Surrogate-model predictions

Compound & Symmetry & Case & Functional & Remark & Result \\
\hline
4H-SiC & P63mc & Ag on Si's site next to vanadium (V, which isn't a vacancy) on Si's site & estimated HSE & shallow levels aren't counted & (0/-) thermodynamic transition level above the valence band edge 1.14 eV \\
HfO2 & Pca21 & Br on O's site next to Zr on Hf's site & estimated HSE & - & association energy for neutral defects (energy cost of separating the pair) 0.29 eV \\
wurtzite GaN & P63mc & Si on Ga's site next to interstitial Cl & ML-HSE & - & association energy for (Si$_\text{Ga}$–Cl$_\text{i}$)$^{+}$ formed from Si$_\text{Ga}^{+}$ + Cl$_\text{i}^{0}$ (energy cost of separating the pair) 0.21 eV \\
diamond cubic Si & - & substitutional phosphorus complexed with the carbon interstitial & surrogate HSE & - & association energy for neutral defects (energy cost of separating the pair) 0.99 eV \\